Mn0.16Fe0.84 intermetallic (Fm-3m) is associated with an ML-estimated C44 of 107 GPa.

IIRC the ML-estimated elastic constant C44 of SmNi2B2C (I4/mmm) is around 59 GPa.